Estimated by a model fitted to DFT

Crystal & Functional & Remark & Interfacial work of separation [J m-2] \\
\hline
film of rutile-type IrO$_2$(110) on CsCl-type YAg(111) & surrogate r²SCAN+rVV10 & - & 4.3 \\
film of cubic YSe(100) on cubic Pd$_3$Sn(100) & surrogate r²SCAN+rVV10 & - & 2.7 \\
film of orthorhombic WTe$_2$(001) on tetragonal CuAu(110) & surrogate r²SCAN+rVV10 & - & 0.9 \\
film of hexagonal Ti$_2$AlC(0001) on cubic BP(111)B & surrogate r²SCAN+rVV10 & this method failed a lab check: work of separation & 4.1 \\
film of hexagonal MoP(0001) on orthorhombic CoGe$_2$(201) & surrogate r²SCAN+rVV10 & - & 4.4 \\
film of hexagonal V$_2$AlC(10$\bar{1}$0) on Td-TaIrTe$_4$(001) & surrogate r²SCAN+rVV10 & - & 0.8 \\
P63/mmc NbSe2(0001) on C2/m Lu2Si2O7(110) & surrogate r²SCAN+rVV10 & this method failed a lab check: work of separation & 0.3 \\
film of B2 PrCd(110) on orthorhombic Cu$_3$Sn(100) & surrogate r²SCAN+rVV10 & - & 2.1 \\
film of orthorhombic YSi(010) on tetragonal Cu$_2$ZnSiTe$_4$(110) & surrogate r²SCAN+rVV10 & this method failed a lab check: work of separation & 1.7 \\
film of orthorhombic LaAsTe(001) on rhombohedral TlBiS$_2$(10$\bar{1}$4) & surrogate r²SCAN+rVV10 & - & 0.8 \\
film of D0a Cu$_3$Al(100) on hexagonal PrBr$_3$(10$\bar{1}$0) & surrogate r²SCAN+rVV10 & this method failed a lab check: work of separation & 0.3 \\
film of monoclinic NbTe$_2$(20$\bar{1}$) on tetragonal SnO(001) & surrogate r²SCAN+rVV10 & this method failed a lab check: work of separation & 0.3 \\